Output of a DFT surrogate (not calculations).

[ML-HSE06 hybrid DFT] BaLa2ZnO5 (space group I4/mcm), (102) surface, from the bulk band edges: E_vac − E_VBM = 4.94 eV